Surrogate-model predictions

ML-HSE gives Na on Be's site next to a vacancy of Be in wurtzite BeO in P63mc a binding energy of the complex (positive means attraction) for (Na_Be–V_Be) (q = -1) formed from Na_Be (q = -1) + V_Be (q = 0) of 1.58 eV.
ML-estimated r²SCAN gives lanthanum hopping between interstitial positions in bixbyite scandium sesquioxide in Ia-3 (q=+3) a migration barrier of 2.41 eV.
ML-predicted r²SCAN gives Br migration by the interstitial mechanism in CaF2 in Fm-3m (fluorite-type, charge +1) a migration barrier of 1.19 eV.
estimated HSE gives antimony on a lattice site next to a cobalt interstitial (Sb_Si–Co_i) in c-elemental silicon a binding energy of the complex (positive means attraction) for Fermi energy at mid-gap of -0.46 eV.